Estimated by a model fitted to DFT

Ba$_{2}$ZnO$_{3}$(001) covered by Ba$_{2}$MgWO$_{6}$(100); ML-estimated r2SCAN+rVV10; work of separation 1.95 J/m²
Zr$_{2}$Si(211) covered by Ta(110); ML-estimated r2SCAN+rVV10; work of separation 4.34 J/m²